Estimated by a model fitted to DFT

{"formula": "m-HfO2", "case": "Be on Hf's site next to C on O's site", "xc": "ML-HSE06", "remark": "shallow levels aren't counted", "location of ε(+4/+2) above the valence band edge [eV]": 2.25}